# Approximate values from a learned model for real and hypothetical materials (not calculations)

With ML-GGA-PBEsol, we obtain for HfMoN [P4/nmm] a resistivity at 300 K of 14.6 μΩ cm.

Calculations on the Va_{O} defect in V2WO8 [Cmcm] with ML-DD-RSH-CAM (remark: further charges may be stable) yield a transition level above valence band (+1/0) of 3.19 eV.

With ML-r²SCAN, we obtain for Rb4Li2AlBO6 [C2] a bulk modulus of 47.9 GPa.

Calculations on LaSb2S [P4/nmm] with ML-r²SCAN+rVV10 yield a predicted band gap of 0.00 eV.

Calculations on (Ba,Tm)O_x-inserted amorphous SiO2/HfO2 (inserted cations: 50% Ba, 50% Tm) with ML-r²SCAN (remark: a learned potential made the glass; this method failed a lab check; the HfO2 is largely crystalline) yield a threshold shift of -0.888 V.

Calculations on Ba3HfMg3Zr2Te12 [P1] with ML-r²SCAN+rVV10 yield a hole mass of 0.65 m_e.

Calculations on the Ga0.875In0.125As–Mg0.6875Zn0.3125S heterointerface, strained to GaAs (001) with ML-HSE06 + spin-orbit coupling (remark: this method failed a lab check) yield a hole barrier from the first layer into the second of 2.22 eV.

Calculations on SbNOF6 [P21] with ML-r²SCAN+rVV10 yield a mean electron effective mass of 15.6 electron masses.

With ML-r²SCAN+rVV10 with HSE06 band edges, we obtain for NdCd (110) on barium iodide (001), lattice match 3 (remark: this method failed a lab check; 4f levels left out) an electron barrier of 0.77 eV.

With ML-r²SCAN, we obtain for Hf2TiPtN [P4/mmm] a resistivity at 300 K of 33.7 μΩ cm.

Calculations on YbEu2Be3Si3H3 [P4/nmm] with ML-r²SCAN yield a bulk modulus of 68 GPa.

Calculations on amorphous Hf80Nb20 oxynitride with 39% N with ML-r²SCAN+rVV10 (remark: a learned potential made the glass) yield a Young's modulus of 159 GPa.

Calculations on Ga8P8H3Cl3 [C2/m] with ML-r²SCAN+rVV10 yield a hole mass of 1.01 m_e.

Calculations on the Ge_{F} defect in SrSb2F12 [P-1] (under the most favorable growth conditions for the defect) with ML-r²SCAN+rVV10 with HSE06 band edges (remark: further charges may be stable) yield a formation energy with Fermi level in mid gap of 2.21 eV.

Calculations on the Cl_{O} defect in YNbO4 [C2/c] with ML-HSE06 (remark: further charges may be stable) yield a transition level above valence band (+1/0) of 3.86 eV.

With ML-r²SCAN, we obtain for a-Al2O3 with an AgW metal gate (remark: a learned potential made the glass) a unrelaxed work of separation of 0.75 J/m².

Calculations on amorphous Hf0.9P0.1O2.05 on monolayer WSe2 with ML-r²SCAN with hybrid band edges (remark: a learned potential made the glass; this method failed a lab check) yield an electron barrier of 1.55 eV.

With ML-r²SCAN with HSE06 band edges, we obtain for the platinum digermanide/aluminum nitride (10-10) metal-semiconductor junction (remark: this method failed a lab check) an electron barrier of 2.78 eV.

Calculations on the hafnium diboride/germanium (100) metal-semiconductor junction with ML-r²SCAN yield an interface energy of 2.09 J/m².

With ML-r²SCAN+rVV10, we obtain for the tantalum nitride (10-10) (P-6m2)/thallium hexachloroplatinate (110) interface (remark: this method failed a lab check) a work of separation of 0.25 J/m².

Calculations on the (101) surface of Ta2Bi4BrCl2O10 [P-1] with ML-r²SCAN+rVV10 yield a surface energy of 0.57 J/m².

With ML-r²SCAN, we obtain for LuPHf4 [I41/a] a formation energy of -0.54 eV per atom.

With ML-r²SCAN, we obtain for ZrCuAl2 [Cmcm] a resistivity at 300 K of 22.7 μΩ cm.

Calculations on a neutral Pb vacancy in Mn2PbAs2 [I4/mmm] (Pb-rich) with ML-r²SCAN yield a formation energy of 0.99 eV.